Surrogate-model predictions

I4/mcm Ta2Si(211) on I4/mcm Fe2B(101) | surrogate r2SCAN+rVV10 | ideal work of separation: 4.34 J/m2
Fm-3m PrH2(111) grown on P6_3mc InN(10-10) | surrogate r2SCAN+rVV10 (remark: this method failed a lab check: work of separation) | ideal work of separation: 1.87 J/m2
P-62m TaN(11-20) grown on Fd-3m LiZn(110) | surrogate r2SCAN+rVV10 | ideal work of separation: 2.32 J/m2
Pm-3m YAg(100) grown on P4_2/nmc Zn3P2(001) | surrogate r2SCAN+rVV10 (remark: this method failed a lab check: work of separation) | ideal work of separation: 2.57 J/m2